ML estimates for known or invented materials:

When a Ca monovacancy in B₄Bi₂CaO₁₀ (P2₁/c, No. 14) (in the growth that favours it most) is calculated with ML-r²SCAN with HSE06 band edges (remark: further charges may be stable), the formation energy with Fermi level in mid gap is 1.0 eV.
We ran ML-r²SCAN+rVV10 with HSE06 band edges on Zn-site Al in InKTe₃Zn (Cm, No. 8) (in the growth that favours it most) (remark: further charges may be stable) and found that its formation energy with Fermi level in mid gap is 0.2 eV.
We ran an ML model of the study of a defect (r²SCAN+rVV10, against HSE06's band edges) on Cl-site Te in Cl₆SbTl₃ (C2, No. 5) (remark: further charges may be stable) and found that its defect's formation energy in mid-gap, under the growth that favours it is 0.5 eV.
When Si-site C in Mg₂O₄Si (Pnma, No. 62) is calculated with an ML model of the study of a defect (r²SCAN, against HSE06's band edges, with one trapped carrier's self-interaction removed) (remark: further charges may be stable), the defect's formation energy in mid-gap, under the growth that favours it is 2.4 eV.
We ran an ML model of the study of a defect (r²SCAN+rVV10, against HSE06's band edges) on Al-site Ni in CuAu-ordered AlCuS₂ (remark: further charges may be stable) and found that its defect's formation energy in mid-gap, under the growth that favours it is -0.1 eV.
We ran an ML model of the study of a defect (r²SCAN, against HSE06's band edges) on Ge-site C in Bi₂GeO₅ (Pbca, No. 61) (remark: further charges may be stable) and found that its defect's formation energy in mid-gap, under the growth that favours it is 0.9 eV.
We ran ML-r²SCAN+rVV10 with HSE06 band edges on Si-site Sb in Ba₂Se₄Si (P2₁/m, No. 11) (in the growth that favours it most) (remark: further charges may be stable) and found that its formation energy with Fermi level in mid gap is 0.8 eV.
When O-site F in CuLaOSe (P4/nmm, No. 129) (in the growth that favours it most) is calculated with ML-r²SCAN with HSE06 band edges (remark: further charges may be stable), the formation energy with Fermi level in mid gap is 0.8 eV.
When Ba-site Gd in BaN₁₀Si₇ (Pc, No. 7) (in the growth that favours it most) is calculated with ML-r²SCAN with HSE06 band edges (remark: further charges may be stable), the formation energy with Fermi level in mid gap is 1.4 eV.
When Sn-site Bi in MgNa₂S₄Sn (I-42m, No. 121) (in the growth that favours it most) is calculated with ML-r²SCAN with HSE06 band edges (remark: further charges may be stable), the formation energy with Fermi level in mid gap is 1.1 eV.
We ran ML-r²SCAN with HSE06 band edges on a Ge monovacancy in AgGeO₅Sb (C2/c, No. 15) (in the growth that favours it most) (remark: further charges may be stable) and found that its formation energy with Fermi level in mid gap is 4.6 eV.
We ran an ML model of the study of a defect (r²SCAN, against HSE06's band edges) on interstitial H in RaSb2O4 (Pbcm) (remark: further charges may be stable) and found that its defect's formation energy in mid-gap, under the growth that favours it is 0.6 eV.
When F on Se's site in CsScP2Se6 (P212121) is calculated with an ML model of the study of a defect (r²SCAN, against HSE06's band edges) (remark: further charges may be stable), the defect's formation energy in mid-gap, under the growth that favours it is 1.3 eV.
When interstitial H in Sn3WO6 (C2/c) is calculated with an ML model of the study of a defect (r²SCAN+rVV10, against HSE06's band edges) (remark: further charges may be stable), the defect's formation energy in mid-gap, under the growth that favours it is 0.8 eV.
We ran ML-r²SCAN with HSE06 band edges on N-site O in Ca₂FN (Fd-3m, No. 227) (in the growth that favours it most) (remark: further charges may be stable) and found that its formation energy with Fermi level in mid gap is -0.3 eV.
When O-site N in sillenite Bi₁₂GeO₂₀ (in the growth that favours it most) is calculated with ML-r²SCAN with HSE06 band edges (remark: further charges may be stable), the formation energy with Fermi level in mid gap is 2.7 eV.